an ML model of a dielectric-dependent hybrid + spin-orbit coupling gives SrHfO3/KNbO3 on PrScO3(001) (remark: this method failed a lab check) an electron barrier from the first layer into the second of -3.01 eV. an ML model of a dielectric-dependent hybrid + spin-orbit coupling gives the β-AlGaO3/β-In0.25Ga1.75O3 heterojunction on β-Al0.5In0.5GaO3(010) (remark: this method failed a lab check) an electron barrier from the first layer into the second of -1.16 eV. an ML model of a dielectric-dependent hybrid + spin-orbit coupling predicts that the β-Ga2O3/β-Al1.5Ga0.5O3 heterojunction on β-Ga2O3(010) (remark: this method failed a lab check) has an electron barrier from the first layer into the second of 1.46 eV. an ML model of a dielectric-dependent hybrid + spin-orbit coupling gives the SrSn0.5Ti0.5O3/Sr0.5Pb0.5Sn0.5Ti0.5O3 heterojunction on YAl0.25Lu0.75O3(001) (remark: this method failed a lab check) an electron barrier from the first layer into the second of -0.35 eV. an ML model of a dielectric-dependent hybrid + spin-orbit coupling predicts that β-In0.5Ga1.5O3/β-Ga2O3 on β-Ga2O3(001) (remark: this method failed a lab check) has an electron barrier from the first layer into the second of 0.34 eV. an ML model of a dielectric-dependent hybrid + spin-orbit coupling predicts that the K0.5Ag0.5Ta0.5Nb0.5O3/La0.5Bi0.5ScO3 heterojunction on Sr0.5Pb0.5Hf0.25Sn0.75O3(001) (remark: this method failed a lab check) has an electron barrier from the first layer into the second of 1.21 eV. an ML model of a dielectric-dependent hybrid + spin-orbit coupling predicts that the Ba0.5Ca0.5Zr0.5Hf0.5O3/AgNbO3 heterojunction on KNbO3(001) (remark: this method failed a lab check) has an electron barrier from the first layer into the second of -2.39 eV. an ML model of a dielectric-dependent hybrid + spin-orbit coupling gives β-In0.25Ga1.75O3/β-Al1.5In0.5O3 on β-In0.25Ga1.75O3(−201) (remark: this method failed a lab check) an electron barrier from the first layer into the second of 1.04 eV. an ML model of a dielectric-dependent hybrid + spin-orbit coupling gives the β-Al0.75Ga1.25O3/β-In0.25Ga1.75O3 heterojunction on β-Al0.25Ga1.75O3(−201) (remark: this method failed a lab check) an electron barrier from the first layer into the second of -0.66 eV. an ML model of a dielectric-dependent hybrid + spin-orbit coupling predicts that the LaAlO3/KTaO3 heterojunction on Ba0.5Pb0.5TiO3(001) (remark: this method failed a lab check) has an electron barrier from the first layer into the second of -1.71 eV. an ML model of a dielectric-dependent hybrid + spin-orbit coupling gives the β-Al0.75Ga1.25O3/β-In0.25Ga1.75O3 heterojunction on β-Al0.5Ga1.5O3(001) (remark: this method failed a lab check) an electron barrier from the first layer into the second of -0.86 eV. an ML model of a dielectric-dependent hybrid + spin-orbit coupling gives SrZrO3/AgTa0.5Nb0.5O3 on YInO3(001) (remark: this method failed a lab check) an electron barrier from the first layer into the second of -2.05 eV. an ML model of a dielectric-dependent hybrid + spin-orbit coupling gives the PbTiO3/KTa0.5Nb0.5O3 heterojunction on Ba0.5Pb0.5TiO3(001) (remark: this method failed a lab check) an electron barrier from the first layer into the second of -0.20 eV. an ML model of a dielectric-dependent hybrid + spin-orbit coupling predicts that β-Al0.75In0.5Ga0.75O3/β-Al0.75In0.25GaO3 on β-Al1.25In0.5Ga0.25O3(−201) (remark: this method failed a lab check) has an electron barrier from the first layer into the second of 0.26 eV. an ML model of a dielectric-dependent hybrid + spin-orbit coupling gives the K0.5Na0.5Ta0.5Nb0.5O3/BiScO3 heterojunction on LaGa0.75Sc0.25O3(001) (remark: this method failed a lab check) an electron barrier from the first layer into the second of 0.98 eV. an ML model of a dielectric-dependent hybrid + spin-orbit coupling gives the Ca0.5Pb0.5HfO3/LaAl0.5Y0.5O3 heterojunction on Ba0.5Ca0.5ZrO3(001) (remark: this method failed a lab check) an electron barrier from the first layer into the second of 1.26 eV. an ML model of a dielectric-dependent hybrid + spin-orbit coupling predicts that the AgNbO3/NaTa0.5Nb0.5O3 heterojunction on LaAl0.25Sc0.75O3(001) (remark: this method failed a lab check) has an electron barrier from the first layer into the second of 0.55 eV. an ML model of a dielectric-dependent hybrid + spin-orbit coupling predicts that the NaTa0.25Sb0.75O3/PbSn0.5Ti0.5O3 heterojunction on KTaO3(001) (remark: this method failed a lab check) has an electron barrier from the first layer into the second of 0.87 eV. an ML model of a dielectric-dependent hybrid + spin-orbit coupling gives the Y0.5Bi0.5GaO3/YInO3 heterojunction on BaZr0.25Ge0.75O3(001) (remark: this method failed a lab check) an electron barrier from the first layer into the second of -0.04 eV. an ML model of a dielectric-dependent hybrid + spin-orbit coupling predicts that the Ba0.5Pb0.5HfO3/Ba0.5Ca0.5Zr0.25Hf0.75O3 heterojunction on PbSnO3(001) (remark: this method failed a lab check) has an electron barrier from the first layer into the second of 0.81 eV. an ML model of a dielectric-dependent hybrid + spin-orbit coupling predicts that the SrHf0.75Sn0.25O3/AgNbO3 heterojunction on YScO3(001) (remark: this method failed a lab check) has an electron barrier from the first layer into the second of -3.14 eV. an ML model of a dielectric-dependent hybrid + spin-orbit coupling predicts that the LaSc0.75Lu0.25O3/AgNbO3 heterojunction on KNbO3(001) (remark: this method failed a lab check) has an electron barrier from the first layer into the second of -3.41 eV. an ML model of a dielectric-dependent hybrid + spin-orbit coupling gives the SrZr0.75Hf0.25O3/Sr0.5Pb0.5Sn0.75Ti0.25O3 heterojunction on Ba0.5Pb0.5Hf0.25Sn0.75O3(001) (remark: this method failed a lab check) an electron barrier from the first layer into the second of -1.09 eV. an ML model of a dielectric-dependent hybrid + spin-orbit coupling gives Sr0.5Pb0.5Sn0.75Ti0.25O3/KTaO3 on Ba0.5Pb0.5Sn0.5Ti0.5O3(001) (remark: this method failed a lab check) an electron barrier from the first layer into the second of -0.95 eV.